Machine-learning estimates, not calculations

m-HfO2, Lu–Cu defect pair (Lu(Hf)–Cu(Hf)) by estimated HSE06 => binding energy (positive if they attract) (Cu_Hf(+1) + Lu_Hf(-1) → Cu_Hf–Lu_Hf(0)) 0.94 eV
wurtzite GaN, P–P defect pair (P(N)–P(Ga)) by ML-estimated HSE06 => binding energy (positive if they attract) (P_Ga(0) + P_N(0) → P_Ga–P_N(0)) 1.04 eV
alpha-quartz SiO2 in P3_221, No. 154, Re–As defect pair (Re(Si)–As(Si)) by estimated HSE06 (remark: shallow levels aren't counted) => transition level above valence band (+2/+1) 3.01 eV